Neural-network predictions for real and hypothetical materials:

With ML-r2SCAN meta-GGA, we obtain for triclinic Ti2Nb2In2Ni4PdRh9 in P1, triclinic a universal anisotropy index of 0.46.
With ML-r2SCAN meta-GGA, we obtain for monoclinic Ca5Ge4 in C2/m, monoclinic a universal anisotropy index of 0.34.
Calculations on hexagonal Sc9TlCu6AsS3 in P6_3/mmc, hexagonal with ML-r2SCAN meta-GGA yield a universal anisotropy index of 0.158.
With ML-r2SCAN meta-GGA, we obtain for tetragonal AlFeSe3 in P4_2/m, tetragonal a universal anisotropy index of 2.75.
Calculations on Y4PdAl in F-43m with ML-r2SCAN meta-GGA yield a universal anisotropy index of 0.037.
With ML-r2SCAN meta-GGA, we obtain for rhombohedral Sr3BiIrO6 in R-3c, rhombohedral a universal anisotropy index of 0.37.
Calculations on orthorhombic TaVPt2S8 in Pmm2, orthorhombic with ML-r²SCAN+rVV10 yield a universal anisotropy index of 7.8.
With ML-r2SCAN meta-GGA, we obtain for hexagonal MgCu3Ga2 in P6_3/mmc, hexagonal a universal anisotropy index of 0.43.
With ML-r2SCAN meta-GGA, we obtain for tetragonal V3LaMo4 in P4/mmm, tetragonal a universal anisotropy index of 2.36.
With ML-r2SCAN meta-GGA, we obtain for MgThTeO6 in P-31c a universal anisotropy index of 0.53.
Calculations on Ca5AuAg4 in P4/mmm with ML-r2SCAN meta-GGA yield a universal anisotropy index of 0.125.
With ML-r2SCAN meta-GGA, we obtain for triclinic In3Ag2Sb6Pd28Pt3 in P1, triclinic a universal anisotropy index of 0.57.
With ML-r2SCAN meta-GGA, we obtain for orthorhombic YPd2Os2Fe in Cmmm, orthorhombic a universal anisotropy index of 0.53.
With ML-r2SCAN meta-GGA, we obtain for CrN2 in C2/c a universal anisotropy index of 1.20.
With ML-r2SCAN meta-GGA, we obtain for triclinic ZrTi4Zn5Fe5Si in P1, triclinic a universal anisotropy index of 1.28.
Calculations on orthorhombic Sr3Ge4 in Immm, orthorhombic with ML-r2SCAN meta-GGA yield a universal anisotropy index of 0.265.
With ML-r2SCAN meta-GGA, we obtain for Y2SrGa3 in Cm a universal anisotropy index of 0.42.
With ML-r2SCAN meta-GGA, we obtain for Y21CoCu2S15 in C2/m a universal anisotropy index of 0.41.
Calculations on Ba2PNF14 in P-1 with ML-r2SCAN meta-GGA yield a universal anisotropy index of 2.23.
Calculations on TmAlCr2S6 in R3 with ML-r2SCAN meta-GGA yield a universal anisotropy index of 0.168.
With ML-r²SCAN+rVV10, we obtain for C10H12O3N2 in P1 a universal anisotropy index of 4.3.
With ML-r2SCAN meta-GGA, we obtain for LiYGa4 in P-6m2 a universal anisotropy index of 0.213.
With ML-r²SCAN+rVV10, we obtain for tetragonal Y4Zr2Fe3N3 in P4/n, tetragonal a universal anisotropy index of 0.158.
With ML-r2SCAN meta-GGA, we obtain for rhombohedral CaPd3 in R-3m, rhombohedral a universal anisotropy index of 0.53.